Surrogate-model predictions

Within ML-r2SCAN, vacancy-assisted C on O sites (with V_O), q = +2 in Ga2O3 in C2/m (β-phase) is found to have a migration barrier of 2.28 eV.